The following values are all machine-learning estimates of the named functional's results, rather than calculations or measurements. Some random noise has been added.

ML-estimated HSE06 predicts the association energy (energy released on pairing, with all species neutral) for N at a site normally held by Ge next to the Te-on-Ge substitution in Ge to be 2.02 eV.
With exchange and correlation described by ML-estimated HSE06, the attachment energy (one extra neutral interstitial joining a neutral cluster, positive if bound) for an interstitial Ta atom attached to a vacancy with one Mg on neighbouring lattice sites in germanium is 2.3 eV.
System: a pair of adjacent defects in germanium comprising interstitial vanadium and vanadium on a host lattice site (remark: all defects neutral); functional: ML-estimated HSE06; binding energy: 2.3 eV.
We consider one La atom in place of a host Si atom and an interstitial Zn atom in adjacent positions in the Si (Fd-3m) lattice, for which the ML-estimated HSE06 pairing energy (isolated neutral defects minus neutral pair, positive if bound) is 2.70 eV.
Based on ML-estimated HSE06, the binding energy for In at a site normally held by Si and the Al interstitial on neighbouring sites in Si (remark: all defects neutral) is estimated at 1.8 eV.
The entry for the Si_Ge substitutional defect and one W atom in an interstitial position in adjacent positions in the germanium lattice records the ML-estimated HSE06 binding energy (drop in energy from two distant neutral defects to one neutral pair) as 0.15 eV.
